Calculated results with some random noise added

[approximate HSE06] m-ZrO2, Si on Zr's site next to a vacancy of Zr (remark: the host may rearrange around Si_Zr–v_Zr(0); the host may rearrange around v_Zr(0); v_Zr can rearrange into a lower defect): pair binding energy (Si_Zr(0) + v_Zr(0) → Si_Zr–v_Zr(0)) = 0.89 eV